Calculated results with some random noise added

approximate HSE06 predicts that substitutional Ca on the Hf site adjacent to the Si-on-Hf substitution in monoclinic HfO2 (remark: some electrons of Ca_Hf–Si_Hf(-3) may be the host's own) has a -2/-3 charge-state transition energy above the VBM of 5.03 eV.